formula  space group  system  method  result
rhombohedral HfTi3N4(11-23)  R-3m, #166  -  ML-RPBE  E_ad of H using RPBE -0.4 eV
monoclinic Zr2Zn2Sn(0 0 1)  Cm, #8  -  an ML model of the study of adsorption in HSE06 (starting from r2SCAN+rVV10's structures)  ΔE_ads(HCOO) at the HSE06 level -2.7 eV
orthorhombic HfTiSi(1 0 3)  Pnma, #62  -  an ML model of the study of adsorption in HSE06 (starting from r2SCAN's structures)  ΔE_ads(CH3) at the HSE06 level -0.6 eV
tetragonal RhNiW2ZnCo3(1 1 0)  P4mm, #99  -  ML-RPBE  E_ad of Cl using RPBE -1.4 eV
CaCr4S8  C2  (101) surface  ML-RPBE  E_ad of N using RPBE 1.0 eV
tetragonal TiRhIrIn(1 0 0)  I-4m2, #119  -  an ML model of the study of adsorption in HSE06+D4 (starting from r2SCAN's structures)  adsorption energy ΔE_H calculated with HSE06+D4 -0.9 eV
trigonal PtO2(01-12)  P-3m1, #164  -  ML-RPBE  OOH adsorption energy using the revised PBE functional of Hammer, Hansen and Nørskov 4.0 eV
Fe2MoO6  Aea2  (010) surface  ML-RPBE  E_ad of H using RPBE -0.7 eV